Estimated by a model fitted to DFT

Pm-3m Cu3Au(100) on I41/a CaWO4(001) by ML-r²SCAN+rVV10 (remark: this method failed a lab check: work of separation) → work of separation 0.84 J/m²
P63/mmc InGaO3(11-20) on R-3m CuGaO2(01-12) by ML-r²SCAN+rVV10 → work of separation 1.09 J/m²
Cu(111) on Li3PO4(110) (lithiophosphate structure) by ML-r²SCAN+rVV10 (remark: this method failed a lab check: a work of adhesion's change between two substrates) → work of separation 0.55 J/m²
trigonal Ni2In3(0001)/hexagonal CuI(0001)B by ML-r²SCAN+rVV10 (remark: this method failed a lab check: work of separation) → work of separation 0.32 J/m²
cubic NbIr3(111)/cubic LaPt2(111) by ML-r²SCAN+rVV10 → work of separation 3.78 J/m²
monoclinic AlGa3N4(010) [wurtzite (11-20)]/cubic CoAl2O4(111) by ML-r²SCAN+rVV10 → work of separation 2.11 J/m²
cubic Pt(110)/orthorhombic RuAl2(111) by ML-r²SCAN+rVV10 (remark: this method failed a lab check: work of separation) → work of separation 5.11 J/m²
P63/mmc Ti2InN(0001) on P-31m Ta2N(0001) by ML-r²SCAN+rVV10 → work of separation 6.43 J/m²
cubic Co2FeAl(100)/cubic TiN(100) by ML-r²SCAN+rVV10 → work of separation 2.74 J/m²
cubic Li2Te(111)/rhombohedral Sr2NI(10-14) by ML-r²SCAN+rVV10 → work of separation 0.69 J/m²
trigonal Ta2N(0001)/orthorhombic Cr3C(010) by ML-r²SCAN+rVV10 → work of separation 6.47 J/m²
hexagonal Ru2B3(10-12)/tetragonal In(101) by ML-r²SCAN+rVV10 → work of separation 2.45 J/m²
rhombohedral La4Ti3O12(10-14)/cubic Cu3NbS4(100) by ML-r²SCAN+rVV10 → work of separation 0.94 J/m²
Pm-3m TiRu(111) on I4/mcm Cr5B3(112) by ML-r²SCAN+rVV10 → work of separation 4.72 J/m²
tetragonal V8N(100)/cubic SrS(100) by ML-r²SCAN+rVV10 (remark: this method failed a lab check: work of separation) → work of separation 1.4 J/m²
Ba(110)/Ca-terminated CaTiO3(010) stack by ML-r²SCAN+rVV10 (remark: this method failed a lab check: a work of adhesion's change between two substrates) → work of separation 0.53 J/m²
TiSi2(001) (Cmcm)/rhombohedral RbSmO2(10-11) by ML-r²SCAN+rVV10 (remark: this method failed a lab check: work of separation) → work of separation 0.93 J/m²
tetragonal InGaP2(100) [zincblende (110)]/rhombohedral KLaTe2(11-20) by ML-r²SCAN+rVV10 → work of separation 0.6 J/m²
Sc(0001)/Mo2B(101) stack by ML-r²SCAN+rVV10 (remark: this method has passed no lab check, and failed one on pairs that react) → work of separation 4.15 J/m²
cubic LaSb(100)/tetragonal Cr5B3(112) by ML-r²SCAN+rVV10 → work of separation 2.45 J/m²
Fm-3m Au(111) on P21/c TlAsS2(001) by ML-r²SCAN+rVV10 (remark: this method failed a lab check: work of separation) → work of separation 0.67 J/m²
I4/mmm Ba2PbO4(110) on Im-3 IrAs3(110) by ML-r²SCAN+rVV10 → work of separation 1.47 J/m²
hexagonal Ti3SiC2(0001)/rhombohedral MoB2(10-11) by ML-r²SCAN+rVV10 → work of separation 5.41 J/m²
cubic SnTe(111)/cubic ZnTe(111)B by ML-r²SCAN+rVV10 → work of separation 0.6 J/m²